Estimated by a model fitted to DFT

monoclinic hafnium dioxide, As-N pair (AsO–NO)
functional: ML-DFT-HSE06
remark: shallow levels aren't counted
(0/1+) level relative to the valence band maximum: 2.71 eV